Machine-learning estimates, not calculations

formula & symmetry & system & theory & remark & result \\
\hline
monoclinic HfO$_{2}$ & P2$_{1}$/c & Ta$_{Hf}$–Br$_{O}$ center & ML-DFT-HSE06 & - & pair binding energy (neutral pair from neutral constituents, positive = bound) 0.96 eV \\
β-Si$_{3}$N$_{4}$ & - & Cr$_{i}$–O$_{N}$ center & surrogate DFT-HSE06 & shallow levels aren't counted & (−/0) thermodynamic transition level below the conduction band edge 1.9 eV \\
wurtzite AlN & - & O$_{i}$–I$_{N}$ center & ML-predicted DFT-HSE06 & - & pair binding energy (I$_{N}$ (q = 0) + O$_{i}$ (q = -2) ⇌ (I$_{N}$–O$_{i}$) (q = -2), positive = bound) 0.98 eV \\
ordered Hf$_{0.5}$Zr$_{0.5}$O$_{2}$ & Pc & Ta$_{Hf}$–Na$_{Hf}$ center, atomically ordered alloy & estimated DFT-HSE06 & - & pair binding energy (neutral pair from neutral constituents, positive = bound) 3.99 eV \\